Machine-learning estimates, not calculations

When a Hf–P defect pair (Hf$_{Al}$–P$_{O}$) in alpha-Al$_2$O$_3$ is calculated with estimated HSE06, the binding energy of the complex ((Hf$_{Al}$–P$_{O}$)[2-] from Hf$_{Al}$[-] + P$_{O}$[-], > 0 is attractive) is 0.53 eV.

When a Sn–Y defect pair (Sn$_{In}$–Y$_{In}$) in c-In$_2$O$_3$ is calculated with estimated HSE06, the binding energy of the complex (neutral pair from neutral constituents, > 0 is attractive) is 0.02 eV.

We ran ML-HSE06 on an Al–F defect pair (Al$_{Mo}$–F$_{S}$) in molybdenite (MoS$_2$) (space group P6$_3$/mmc) and found that its binding energy of the complex (Fermi level in the middle of the gap, > 0 is attractive) is 1.71 eV.

When interstitial Be next to interstitial vanadium (V, which isn't a vacancy) in C (space group Fd-3m) is calculated with surrogate HSE06, the binding energy of the complex (neutral pair from neutral constituents, > 0 is attractive) is 2.38 eV.

When a B–Mg defect pair (B$_{Ga}$–Mg$_{Ga}$) in monoclinic Ga$_2$O$_3$ is calculated with estimated HSE06 (remark: shallow levels aren't counted), the (+/0) thermodynamic transition level above the valence band edge is 0.63 eV.

We ran ML-predicted HSE06 on a Ga–Sn defect pair (Ga$_{P}$–Sn$_{In}$) in indium phosphide InP and found that its binding energy of the complex ((Ga$_{P}$–Sn$_{In}$)[+] from Ga$_{P}$[0] + Sn$_{In}$[+], > 0 is attractive) is 0.43 eV.

When a Mn–Sr defect pair (Mn$_{Ga}$–Sr$_{Ga}$) in gallium nitride GaN is calculated with ML-HSE06, the binding energy of the complex ((Mn$_{Ga}$–Sr$_{Ga}$)[+] from Mn$_{Ga}$[+] + Sr$_{Ga}$[0], > 0 is attractive) is 1.13 eV.

When a Ba–F defect pair (Ba$_{Zr}$–F$_{O}$) in monoclinic ZrO$_2$ is calculated with estimated HSE06, the binding energy of the complex ((Ba$_{Zr}$–F$_{O}$)[-] from Ba$_{Zr}$[2-] + F$_{O}$[+], > 0 is attractive) is 0.9 eV.

When a Nb–Ti defect pair (Nb$_{Al}$–Ti$_{Al}$) in aluminum nitride AlN is calculated with ML-HSE06, the binding energy of the complex ((Nb$_{Al}$–Ti$_{Al}$)[-] from Nb$_{Al}$[0] + Ti$_{Al}$[-], > 0 is attractive) is 0.83 eV.

When Ca on Ti's site next to interstitial K in rutile TiO2 (space group P42/mnm) is calculated with ML-HSE06 (remark: shallow levels aren't counted), the (+/-) thermodynamic transition level above the valence band edge is 0.53 eV.

When a Si–Mn defect pair (Si$_{Y}$–Mn$_{i}$) in cubic Y$_2$O$_3$ (space group Ia$\bar{3}$) is calculated with ML-HSE06 (remark: shallow levels aren't counted), the (2-/3-) thermodynamic transition level above the valence band edge is 5.6 eV.

When vacancy-assisted diffusion of substitutional Ni on C sites in 3C-SiC (space group F$\bar{4}$3m) (doubly negative) is calculated with ML-predicted r²SCAN, the migration barrier is 4.55 eV.

When an Ag–Cr defect pair (Ag$_{Si}$–Cr$_{i}$) in Si is calculated with estimated HSE06 (remark: shallow levels aren't counted), the donor ionization energy (+/0) is 0.73 eV.

We ran estimated r²SCAN on vacancy-assisted diffusion of substitutional Nb on Zr sites in rocksalt ZrN (space group Fm$\bar{3}$m) and found that its migration barrier is 4.44 eV.

When Be on Zn's site next to Na on Zn's site in wurtzite ZnO (space group P63mc) is calculated with ML-HSE06 (remark: shallow levels aren't counted), the acceptor ionization energy (0/-) is 0.81 eV.

When a vacancy–O defect pair (V$_{Hf}$–O$_{i}$) in o-HfO$_2$ (space group Pca2$_1$) is calculated with ML-estimated HSE06, the binding energy of the complex ((V$_{Hf}$–O$_{i}$)[4-] from V$_{Hf}$[4-] + O$_{i}$[0], > 0 is attractive) is 1.3 eV.

We ran ML-predicted HSE06 on a Sr–vacancy defect pair (Sr$_{Hf}$–V$_{Zr}$) in ordered Hf$_{0.5}$Zr$_{0.5}$O$_2$ (space group Pc) (atomically ordered alloy) (remark: shallow levels aren't counted) and found that its (4-/6-) thermodynamic transition level above the valence band edge is 2.51 eV.

When a P–Li defect pair (P$_{Se}$–Li$_{i}$) in 2H-WSe$_2$ (space group P6$_3$/mmc) is calculated with ML-HSE06, the binding energy of the complex (neutral pair from neutral constituents, > 0 is attractive) is 1.87 eV.

We ran surrogate HSE06 on a Hf–Se defect pair (Hf$_{Si}$–Se$_{O}$) in alpha-quartz SiO$_2$ (space group P3$_2$21) (remark: shallow levels aren't counted) and found that its acceptor ionization energy (0/-) is 7.21 eV.

When a N–P defect pair (N$_{O}$–P$_{In}$) in indium gallium zinc oxide InGaZnO$_4$ (space group P2/m) (atomically ordered alloy) is calculated with ML-HSE06, the binding energy of the complex (Fermi level in the middle of the gap, > 0 is attractive) is 0.84 eV.

We ran surrogate HSE06 on Al on Si's site next to Li on Si's site in Si2N2O (space group Cmc21) (remark: shallow levels aren't counted) and found that its (3-/4-) thermodynamic transition level above the valence band edge is 4.07 eV.

We ran ML-estimated HSE06 on Be on Ga's site next to Nb on Ga's site in zinc-blende GaAs (space group F-43m) (remark: shallow levels aren't counted) and found that its acceptor ionization energy (0/-) is 0.98 eV.

We ran ML-HSE06 on Cu on B's site next to Ga on B's site in BN (space group F-43m) and found that its binding energy of the complex ((Cu$_{B}$–Ga$_{B}$)[2-] from Cu$_{B}$[2-] + Ga$_{B}$[0], > 0 is attractive) is -0.12 eV.

When La migration by the interstitial mechanism in GaP (space group F-43m) (zinc-blende, charge +3) is calculated with ML-r²SCAN, the migration barrier is 1.48 eV.